According to ML-DD-RSH-CAM, O vacancy in Ge3As2O9 in P63/m (remark: further charges may be stable) has a (0/−) CTL above the VBM of 5.85 eV.
At the ML-r2SCAN+rVV10 level, bilayer GaBr3 (remark: this method failed a lab check) shows a W_sep of 0.170 J/m^2.
At the ML-hybrid DFT (HSE06) level, a Sc substitutional on Ga in monoclinic Ga₄SiO₈ in C2/m (remark: further charges may be stable) shows a (0/−) CTL above the VBM of 4.78 eV.
At the ML-DFT (r2SCAN) level, orthorhombic Cu₄CSb₂ in Pbam shows a free-carrier plasma frequency of 4.24 eV.